Neural-network predictions for possibly hypothetical materials (not first-principles results)

[ML-r2SCAN+rVV10] Ge1 S3 Sr1 (C2/m, No. 12), neutral Sr vacancy (VSr), in the strontium-rich limit: ΔEf = 7.52 eV
[ML-r2SCAN+rVV10] Bi1 Sn2 Sr5 (I4/mcm, No. 140), one tin and one strontium atom with their lattice sites swapped, charge: 0: formation energy of a pair of neighbouring anti-site defects = 3.59 eV
[ML-RPBE] (11-22) Hf5 N1 Si3 surface (P6_3/mcm, No. 193): DFT (RPBE) adsorption energy for H* = -0.97 eV
[ML-r2SCAN+rVV10 with HSE06 band edges] Ga(010) on CaSnO3(001) (orthorhombic perovskite structure): n-type Schottky barrier = 0.47 eV
[ML-r2SCAN with hybrid band edges] amorphous Sn0.8Zn0.2O1.8 on top of GaN (remark: a learned potential made the glass; this method failed a lab check): conduction band lineup (Sn0.8Zn0.2O1.8 measured from GaN) = -1.14 eV
[ML-r2SCAN] Cs2 F12 Rb2 S1 Se1 (C2/c, No. 15): mh* = 24.9 m0
[ML-r2SCAN] Ba2 Y13 (P-1, No. 2), one barium and one yttrium atom with their lattice sites swapped, charge: 0: formation energy of a pair of neighbouring anti-site defects = 0.21 eV
[ML-r2SCAN with HSE06 band edges] V2C on a Si(110) substrate, with Ti segregation (remark: this method failed a lab check): n-type Schottky barrier = 0.42 eV